- Cl11 Rb4 Rh3 Se5 in P2_1: ML-vdW-DF-cx heat of formation -1.06 eV per atom
- Ge1 Li2 Mg1 Se4 in Pnma: ML-r²SCANh total (electronic + ionic) dielectric constant 7.9
- interface of GaAsSb (Sb content 50%) with In0.6875Al0.0625Ga0.25As, (001) orientation, at the in-plane lattice constant of InP: ML-HSE06 with spin–orbit coupling (remark: this method failed a lab check) conduction band offset (second layer relative to the first layer) -0.50 eV
- intermetallic Cu3Al in R-3m, (01-12) face: ML-LDA γ_surf 1.81 J m-2
- F4 O1 Sr1 Ti1 in Pbcm: ML-r²SCAN (remark: without LO-TO splitting) highest-frequency Γ mode without LO–TO splitting 841 cm-1
- potassium cerium actinium sulfide (K3CeAc2S6) in C2/m: ML-r²SCAN+rVV10 hole effective mass mh* 48 m_e
- Ba3CaMg2Ge2O10 in P-3m1, at 300 K: ML-r²SCAN isotope-pure lattice thermal conductivity (LTC) 2.85 W m-1 K-1
- thallium lanthanum oxide (TlLa3O6) in Ia-3: ML-r²SCAN isotopically pure average lattice thermal conductivity at room temperature (r2SCAN, BTE) 3.6 W m-1 K-1
- zinc molybdenum selenide (Zn4Mo5Se17) in P-1, (10-2) face: ML-r²SCAN γ_surf 0.22 J m-2
- C12H11Br2CuN3 in P2_1: ML-r²SCAN+rVV10 estimated band gap Eg 1.28 eV
- intermetallic CaSc2Au in Cmcm, (100) face: ML-r²SCAN γ_surf 0.97 J m-2
- Fe0.63Li0.25Ga0.12 glass: ML-r²SCAN (remark: a learned potential made the glass; the modulus is about 15% above a fully relaxed glass's) Young modulus 88 GPa